Surrogate-model predictions for possibly hypothetical materials (not calculations).

ML-r2SCAN+rVV10 run on RaCd₄Se₂S₃ (space group P-4m2) finished: elastic shear modulus = 16.0 GPa
ML-r2SCAN run on Y₂Ga₁₀Ag₁₆Ru₃ (space group Pm) finished: elastic shear modulus = 33.8 GPa
ML-r2SCAN run on BaCu2Si2 (space group I4/mmm) finished: elastic shear modulus = 45.9 GPa
ML-r2SCAN+rVV10 run on Rb₂Mg(TeO₃)₂ (space group R-3m) finished: elastic shear modulus = 24.3 GPa